Estimates, from a fitted model

# ML-estimated band gap [eV]; ML-estimated compression modulus [GPa]; ML-estimated θ_D [K]; ML-estimated zero-frequency dielectric constant
Pr6Zr3SnS17 1.6, 76, 300, 27
Y2TeO2 2.2, 90, 320, 19
Ni(ScS2)2 1.2, 77, 370, 16
SrZrAs2O8 4.7, 60, 390, 12
AgGa0.7In0.3Se2 1.6, 49, 190, 10
K10Zn4Zr4S17 2.9, 31, 260, 11
NaSb3Te2S10 1.7, 24, 200, 32
Te3P2 1.0, 28, 180, 90
Ba2SmNO6 3.4, 110, 350, 20
CsTb0.4Ho0.6ZnSe3 2.4, 28, 180, 11
AgI0.9Br0.1 2.5, 26, 110, 8
Os0.9Te0.1O4 3.0, 15, 180, 6.3
Rb2Cu2ZnBr8 2.0, 14, 130, 6.1
BaBP5O15 7.9, 48, 440, 5.8
CsLa9(Cd2S9)2 2.6, 59, 240, 17
MgH24Br2O12 6.0, 24, 350, 5.6
CsAs4Se10 1.7, 15, 150, 14
CuZnAs2O7 3.1, 69, 390, 8
K2.3Na0.7Sb 1.1, 16, 190, 11
GaP0.48Sb0.52 1.4, 73, 340, 14
In0.9B5.1As 2.6, 130, 660, 10
Os0.99Ce0.01Se2 1.2, 170, 350, 20
Sb3Se4F 1.3, 28, 170, 59
Fe0.25Zn0.75F2 5.2, 100, 420, 7.4